Within ML-r²SCAN+rVV10 with HSE06 band edges, ML BiOBr/Pt3Sn(111) (remark: this method failed a lab check) is found to have an electron barrier of 0.09 eV.
Within ML-r²SCAN+rVV10 with HSE06 band edges, monolayer GaSe on Hf(0001) (remark: this method failed a lab check) is found to have an electron barrier of 1.60 eV.
Within ML-r²SCAN+rVV10 with HSE06 band edges, ML PtTe2/ZrTe2 (remark: this method failed a lab check) is found to have an electron barrier of 0.88 eV.
ML GeSe/Cd(10-10) was studied in ML-r²SCAN+rVV10 with HSE06 band edges (remark: this method failed a lab check), where its electron barrier equals 0.76 eV.